Estimated by a model fitted to DFT

ML-estimated DFT-HSE06 predicts that the Sn<sub>C</sub>-Te<sub>Si</sub> associate in 4H-SiC has a binding energy (Sn<sub>C</sub><sup>0</sup> + Te<sub>Si</sub><sup>0</sup> → (Sn<sub>C</sub>-Te<sub>Si</sub>)<sup>0</sup>, > 0 is attractive) of 0.33 eV.
estimated DFT-HSE06 gives the Be<sub>Al</sub>-Fe<sub>Al</sub> associate in alpha-Al<sub>2</sub>O<sub>3</sub> a binding energy (Fermi level at the conduction band minimum, > 0 is attractive) of -0.73 eV.
ML-DFT-HSE06 gives the Ag<sub>Hf</sub>-Mg<sub>Hf</sub> associate in monoclinic HfO<sub>2</sub> a binding energy (Ag<sub>Hf</sub><sup>0</sup> + Mg<sub>Hf</sub><sup>0</sup> → (Ag<sub>Hf</sub>-Mg<sub>Hf</sub>)<sup>0</sup>, > 0 is attractive) of 0.99 eV.